Machine-learning estimates, not calculations

When Lu on Hf's site next to N on O's site in monoclinic HfO2 (P21/c) is calculated with ML-DFT-HSE06, the E_b for Lu(Hf)⁻¹ + N(O)⁺³ ⇌ (Lu(Hf)–N(O))⁺² (isolated defects minus complex) is 1 eV.
When the Hf–Zr complex (Hf(Si)–Zr(Si)) in β-Si₃N₄ (P6₃/m) is calculated with estimated DFT-HSE06, the E_b for E_F at the VBM (isolated defects minus complex) is 0.06 eV.
When the S–H complex (S(O)–Hᵢ) in monoclinic ZrO₂ is calculated with ML-DFT-HSE06, the E_b for S(O)⁰ + Hᵢ⁺¹ ⇌ (S(O)–Hᵢ)⁺¹ (isolated defects minus complex) is 0.31 eV.
We ran surrogate DFT-HSE06 on the Be–In complex (Be(In)–In(O)) in bixbyite In₂O₃ (Ia3̄) and found that its E_b for neutral pair from neutral constituents (isolated defects minus complex) is 3.36 eV.
We ran surrogate DFT-HSE06 on Sb on Mo's site next to Sn on Mo's site in 2H-MoS2 (P63/mmc) and found that its E_b for Sb(Mo)⁻¹ + Sn(Mo)⁰ ⇌ (Sb(Mo)–Sn(Mo))⁻¹ (isolated defects minus complex) is 0.01 eV.
When Li on Ga's site next to Nb on Ga's site in zinc-blende GaSb (F-43m) is calculated with ML-DFT-HSE06, the E_b for E_F at the CBM (isolated defects minus complex) is -0.01 eV.
When Ag on Hf's site next to W on Hf's site in HfZrO4 (Pc) (an ordered alloy) is calculated with surrogate DFT-HSE06, the E_b for neutral pair from neutral constituents (isolated defects minus complex) is 5.11 eV.
When the Hf–Sr complex (Hf(La)–Sr(La)) in rhombohedral perovskite LaAlO₃ is calculated with ML-estimated DFT-HSE06, the E_b for Hf(La)⁺¹ + Sr(La)⁰ ⇌ (Hf(La)–Sr(La))⁺¹ (isolated defects minus complex) is 0.23 eV.
We ran ML-DFT-HSE06 on La on In's site next to interstitial N in zinc-blende InP (F-43m) and found that its E_b for neutral pair from neutral constituents (isolated defects minus complex) is 0.34 eV.
We ran ML-estimated DFT-HSE06 on the B–Cl complex (B(Al)–Cl(O)) in alpha-Al₂O₃ (R3̄c) and found that its E_b for B(Al)⁻² + Cl(O)⁻¹ ⇌ (B(Al)–Cl(O))⁻³ (isolated defects minus complex) is 2.48 eV.
When interstitial Na next to interstitial Na in diamond cubic Si (Fd-3m) is calculated with ML-DFT-HSE06, the E_b for Naᵢ⁺¹ + Naᵢ⁺¹ + 2 e⁻ ⇌ (Naᵢ–Naᵢ)⁰ (isolated defects minus complex) is -0.03 eV.
We ran surrogate DFT-HSE06 on Ge on Si's site next to S on O's site in HfSiO4 (I41/amd) and found that its E_b for neutral pair from neutral constituents (isolated defects minus complex) is 0.45 eV.